TiSnO4 (I41md) by ML-DFT (r2SCAN) => shear elastic modulus 103 GPa
Mn6Ge2N (P-4m2), (110) face by ML-DFT (r2SCAN) => work function φ 3.96 eV
a-SiZrOxNy (Si:Zr = 54:46, O:N = 54:46) by ML-r2SCAN with HSE06's shift (remark: a learned potential made the glass; this method failed a lab check) => predicted optical gap E_opt from Tauc extrapolation 3.62 eV
Li4BaP2 (R-3m), La on Ba's site, in the growth that favours it most by ML-r2SCAN+rVV10 with HSE06 band edges (remark: further charges may be stable) => formation energy with the Fermi level at midgap -0.40 eV
Ni4Au3Sb (P4_2/nmc) by ML-DFT (r2SCAN) => ωp 4.27 eV
Cmc21 Al4CO4(010) on P63/m Ca5P3O12F(0001) by ML-r2SCAN+rVV10 with HSE06 band edges => band offset VBM(Al4CO4) − VBM(Ca5P3O12F) 0.73 eV
Al2Zn3Ni2S8 (C2) by ML-hybrid DFT (HSE06) => ε∞ 5.44
Ti6MnGe (P-4) by ML-DFT (r2SCAN) => E_form -0.22 eV per atom